Zr<sub>4</sub>Ti<sub>4</sub>Co<sub>5</sub>Ru<sub>6</sub>Au<sub>3</sub> (space group Pmma) by ML-r²SCAN -> enthalpy of formation -0.48 eV per atom
SrReB<sub>6</sub>S (space group P4/m) by ML-r²SCAN -> enthalpy of formation -0.49 eV per atom